# ML estimates (not calculations)

interface between ZrOs2 and AlN(0001)
functional: ML-r2SCAN meta-GGA
interface energy: 1.9 J/m²